Machine-learning estimates, not calculations

{"compound": "ZnO", "space_group": "P63mc", "system": "Pd migration by the interstitial mechanism, wurtzite, charge +3", "method": "ML-predicted DFT-r2SCAN", "migration barrier [eV]": 0.96}
{"compound": "CuAu-type As₂GaIn", "system": "defect pair of zirconium on the gallium site and magnesium on the indium site, ordered alloy", "method": "surrogate DFT-HSE06", "binding energy of the complex (Mg_In⁻¹ + Zr_Ga⁺¹ ⇌ (Mg_In-Zr_Ga)⁰, energy released on pairing) [eV]": 0.27}
{"compound": "4H-CSi", "system": "defect pair of a carbon interstitial and germanium on the carbon site", "method": "ML-predicted DFT-HSE06", "binding energy of the complex (E_F at midgap, energy released on pairing) [eV]": 0.56}
{"compound": "Si", "system": "defect pair of boron on a lattice site and silver on a lattice site", "method": "ML-predicted DFT-HSE06", "remark": "shallow levels aren't counted", "ε(+1/0) − E_v [eV]": 0.08}
{"compound": "HfO₄Zr", "space_group": "Pc, No. 7", "system": "defect pair of chromium in an interstitial position and zinc on the hafnium site, ordered alloy", "method": "surrogate DFT-HSE06", "binding energy of the complex (Fermi level at the host's own trapped hole's level, energy released on pairing) [eV]": 1.77}
{"compound": "sapphire (Al₂O₃)", "system": "defect pair of tungsten on the aluminum site and iron on the aluminum site", "method": "ML-predicted DFT-HSE06", "binding energy of the complex (Fe_Al⁻¹ + W_Al⁻² ⇌ (Fe_Al-W_Al)⁻³, energy released on pairing) [eV]": 0.13}
{"compound": "alpha-quartz GeO₂", "space_group": "P3₁21, No. 152", "system": "defect pair of silicon on the germanium site and beryllium on the germanium site", "method": "ML-estimated DFT-HSE06", "remark": "shallow levels aren't counted", "ε(−1/−2) − E_v [eV]": 2.91}
{"compound": "AlN", "system": "defect pair of manganese on the aluminum site and calcium on the aluminum site", "method": "estimated DFT-HSE06", "remark": "shallow levels aren't counted", "ε(+2/+1) − E_v [eV]": 0.1}
{"compound": "2H-MoS₂", "system": "defect pair of scandium on the molybdenum site and hafnium on the molybdenum site", "method": "surrogate DFT-HSE06", "remark": "shallow levels aren't counted", "ε(−2/−3) − E_v [eV]": 1.16}
{"compound": "m-O₂Zr", "system": "defect pair of nitrogen in an interstitial position and scandium on the zirconium site", "method": "ML-estimated DFT-HSE06", "binding energy of the complex (Sc_Zr⁻¹ + Nᵢ⁺³ ⇌ (Sc_Zr-Nᵢ)⁺², energy released on pairing) [eV]": 1.25}
{"compound": "beta-Si3N4", "space_group": "P63/m", "system": "Hf on Si's site next to Zr on Si's site", "method": "ML-predicted DFT-HSE06", "binding energy of the complex (E_F at the CBM, energy released on pairing) [eV]": -0.93}
{"compound": "zinc-blende GaAs", "space_group": "F-43m", "system": "Sb on Ga's site next to Y on Ga's site", "method": "ML-predicted DFT-HSE06", "binding energy of the complex (neutral pair from neutral constituents, energy released on pairing) [eV]": 0}
{"compound": "AlAs", "system": "defect pair of tin on the aluminum site and sulfur on the arsenic site", "method": "ML-estimated DFT-HSE06", "binding energy of the complex (E_F at the VBM, energy released on pairing) [eV]": -0.48}
{"compound": "β-Ga2O3", "space_group": "C2/m", "system": "Mo on Ga's site next to a vacancy of O", "method": "ML-estimated DFT-HSE06", "remark": "shallow levels aren't counted", "ε(+2/+1) − E_v [eV]": 2.34}
{"compound": "MgO", "system": "migration of the chlorine interstitial, q = +1", "method": "estimated DFT-r2SCAN", "migration barrier [eV]": 1.38}
{"compound": "GaSb", "system": "migration of the nitrogen interstitial, q = +1", "method": "ML-DFT-r2SCAN", "migration barrier [eV]": 0.8}
{"compound": "monoclinic HfO2", "space_group": "P21/c", "system": "Cu on Hf's site next to interstitial N", "method": "estimated DFT-HSE06", "binding energy of the complex (Cu_Hf⁻³ + Nᵢ⁻¹ ⇌ (Cu_Hf-Nᵢ)⁻⁴, energy released on pairing) [eV]": 0.01}
{"compound": "C", "space_group": "Fd3̄m, No. 227", "system": "defect pair of a single vacancy and scandium on a lattice site", "method": "surrogate DFT-HSE06", "binding energy of the complex (Sc_C⁻¹ + V_C⁻² ⇌ (Sc_C-V_C)⁻³, energy released on pairing) [eV]": 7.88}
{"compound": "zircon-type O₄SiZr", "system": "defect pair of titanium on the zirconium site and gallium on the silicon site", "method": "ML-predicted DFT-HSE06", "binding energy of the complex (neutral pair from neutral constituents, energy released on pairing) [eV]": 0.28}
{"compound": "rutile O₂Sn", "space_group": "P4₂/mnm, No. 136", "system": "defect pair of silicon on the tin site and nitrogen on the oxygen site", "method": "ML-predicted DFT-HSE06", "remark": "shallow levels aren't counted", "ε(+2/0) − E_v [eV]": 1.26}
{"compound": "TeZn", "system": "migration of the tungsten interstitial, q = +6", "method": "estimated DFT-r2SCAN", "migration barrier [eV]": 1.99}
{"compound": "TaC", "space_group": "Fm-3m", "system": "Mg migration by the vacancy mechanism, rock-salt, on Ta's site, paired with a vacancy of Ta", "method": "surrogate DFT-r2SCAN", "migration barrier [eV]": 4.75}
{"compound": "rock-salt NZr", "space_group": "Fm3̄m, No. 225", "system": "V_Zr-mediated Cd_Zr diffusion", "method": "ML-predicted DFT-r2SCAN", "migration barrier [eV]": 3.2}
{"compound": "WSe2", "space_group": "P63/mmc", "system": "Pt migration by the interstitial mechanism, bulk 2H, charge 0", "method": "ML-predicted DFT-r2SCAN", "migration barrier [eV]": 1.2}
{"compound": "hexagonal La2O3", "space_group": "P-3m1", "system": "interstitial Cu next to interstitial Mn", "method": "estimated DFT-HSE06", "remark": "shallow levels aren't counted", "ε(+6/+5) − E_v [eV]": 1.09}
{"compound": "GaInO₄Zn", "space_group": "P2/m, No. 10", "system": "defect pair of tantalum on the zinc site and a gallium antisite on the zinc site, ordered alloy", "method": "estimated DFT-HSE06", "binding energy of the complex (Ga_Zn⁺¹ + Ta_Zn⁺³ ⇌ (Ga_Zn-Ta_Zn)⁺⁴, energy released on pairing) [eV]": -0.92}
{"compound": "rhombohedral LaAlO3", "space_group": "R-3c", "system": "interstitial H next to interstitial Ni", "method": "ML-estimated DFT-HSE06", "remark": "shallow levels aren't counted", "ε(+2/+1) − E_v [eV]": 3.12}
{"compound": "diamond-cubic Ge", "space_group": "Fd-3m", "system": "C on Ge's site next to F on Ge's site", "method": "surrogate DFT-HSE06", "binding energy of the complex (E_F at the VBM, energy released on pairing) [eV]": 0.73}
{"compound": "α-quartz O₂Si", "space_group": "P3₂21, No. 154", "system": "migration of the vanadium interstitial, q = +3", "method": "ML-DFT-r2SCAN", "migration barrier [eV]": 0.56}
{"compound": "zinc-blende BN", "space_group": "F4̄3m, No. 216", "system": "migration of the germanium interstitial, q = +1", "method": "ML-DFT-r2SCAN", "migration barrier [eV]": 2.41}
{"compound": "tetragonal O₃SrTi", "space_group": "I4/mcm, No. 140", "system": "defect pair of iron in an interstitial position and antimony on the strontium site", "method": "estimated DFT-HSE06", "binding energy of the complex (neutral pair from neutral constituents, energy released on pairing) [eV]": 0.71}
{"compound": "CdTe", "system": "defect pair of hydrogen in an interstitial position and bromine on the tellurium site", "method": "estimated DFT-HSE06", "binding energy of the complex (neutral pair from neutral constituents, energy released on pairing) [eV]": 1.22}